Rough figures, taken from calculations and perturbed at random

Si (silicon), (Cuᵢ–Ge_Si) defect complex | approximate HSE06 | pair binding energy for EF at midgap (energy released on pairing): -0.2 eV
monoclinic hafnium oxide, (Sc_Hf–N_O) defect complex | approximate HSE06 | pair binding energy for N_O²⁺ + Sc_Hf¹⁻ ⇌ (N_O–Sc_Hf)¹⁺ (energy released on pairing): 0.8 eV
cubic boron nitride, (Si_B–O_N) defect complex | approximate HSE06 | pair binding energy for O_N¹⁻ + Si_B¹⁺ ⇌ (O_N–Si_B)⁰ (energy released on pairing): 1.66 eV
monoclinic zirconia in P2₁/c, (Sr_Zr–Ge_Zr) defect complex | approximate HSE06 | pair binding energy for EF at the CBM (energy released on pairing): -0.61 eV
zinc-blende SiGe, (Ga_Si–C_Si) defect complex, ordered alloy structure | approximate HSE06 (remark: C_Si–Ga_Si(-1) can rearrange into a lower defect; C_Si(0) can rearrange into a lower defect) | pair binding energy for EF at the CBM (energy released on pairing): -0.26 eV
cubic scandium oxide in Ia3̄, (V_O–Zr_Sc) defect complex | approximate HSE06 | pair binding energy for Zr_Sc¹⁺ + V_O⁰ ⇌ (Zr_Sc–V_O)¹⁺ (energy released on pairing): 0.17 eV
alpha-quartz silica, (Naᵢ–Ga_Si) defect complex | approximate HSE06 | pair binding energy for Ga_Si⁰ + Naᵢ¹⁺ ⇌ (Ga_Si–Naᵢ)¹⁺ (energy released on pairing): 0.53 eV
wurtzite AlN in P63mc, C on N's site next to a vacancy of Al | approximate HSE06 (remark: C_N–v_Al(+2) can rearrange into a lower defect; C_N–v_Al(+2) may not be converged; C_N–v_Al can rearrange into a lower defect; v_Al can rearrange into a lower defect) | pair binding energy for C_N¹⁺ + V_Al¹⁺ ⇌ (C_N–V_Al)²⁺ (energy released on pairing): 5.74 eV